## RhIr<sub>2</sub>Sr<sub>3</sub>NaO<sub>10</sub> in R-3c, rhombohedral
ML-r2SCAN meta-GGA results
E<sub>f</sub>: -1.83 eV atom⁻¹

## Zr<sub>4</sub>SiB<sub>2</sub>N<sub>2</sub>(20-21) in P-6m2, hexagonal
ML-r2SCAN meta-GGA results
vacuum work function: 3.39 eV

## a-SiO<sub>2</sub>/a-HfO<sub>2</sub> (oxide layer: 75% Ti + 25% Te)
ML-r2SCAN meta-GGA results
remark: a learned potential made the glass; this method failed a lab check; the HfO2 is largely crystalline
Vth change: -0.370 V

## Fm-3m Pt(100) on P21 HfZrO4(102) [ferroelectric hafnia (210)]
ML-r2SCAN+rVV10 results
remark: this method failed a lab check
W<sub>sep</sub>: 1.69 J/m²

## amorphous Si69Ir19Al12 oxide
ML-r2SCAN+rVV10 results
remark: a learned potential made the glass
gravimetric density: 3.20 g cm⁻³

## CrNbSiGe<sub>13</sub> in Pbam, orthorhombic
ML-DFT (PBEsol) results
E<sub>f</sub>: 0.04 eV atom⁻¹

## GeW<sub>2</sub>S<sub>6</sub>(201) in C2, monoclinic
ML-r2SCAN+rVV10 results
ionization potential (IP): 5.56 eV

## aluminium oxyfluoride in Pmmn, orthorhombic, V<sub>F</sub>
ML-r2SCAN with HSE06 band edges results
remark: further charges may be stable
(+1/0) thermodynamic transition level above the valence band edge: 5.66 eV